Estimates for ideal, clean interfaces

Pm-3m SrMg(110) on Fd-3m MgRh2O4(100) by ML-r2SCAN+rVV10 (remark: this method failed a lab check: work of separation) -> work of separation 4.65 J/m²
MgAl2C2 (0001) covered by Tl2PtCl6 (111) by ML-r2SCAN+rVV10 -> work of separation 1.09 J/m²
MgB7 (001) covered by Ho (0001) by ML-r2SCAN+rVV10 (remark: this method failed a lab check: work of separation) -> work of separation 3.66 J/m²
Pm-3m HfRu(110) on Pm-3m MgPd(110) by ML-r2SCAN+rVV10 -> work of separation 3.89 J/m²
hexagonal GaN (0001)B covered by YIr2 (111) by ML-r2SCAN+rVV10 (remark: this method failed a lab check: work of separation) -> work of separation 4.56 J/m²
MoP2 (021) covered by TaB (001) by ML-r2SCAN+rVV10 -> work of separation 3.12 J/m²
Ac2O3 (0001) covered by Ti3AlC (100) by ML-r2SCAN+rVV10 (remark: this method failed a lab check: work of separation) -> work of separation 1.48 J/m²
CsPbCl3 (110) covered by Cu3NbS4 (110) by ML-r2SCAN+rVV10 -> work of separation 0.67 J/m²
Pm-3m LaZn(100) on I4/mcm Co2B(211) by ML-r2SCAN+rVV10 -> work of separation 3.59 J/m²
LaRh2 (110) covered by V3Si (110) by ML-r2SCAN+rVV10 -> work of separation 4.74 J/m²
Pd3Sn (111) covered by Pd (110) by ML-r2SCAN+rVV10 -> work of separation 3.02 J/m²
LiC (101) covered by NbTe4 (110) by ML-r2SCAN+rVV10 (remark: this method failed a lab check: work of separation) -> work of separation 0.23 J/m²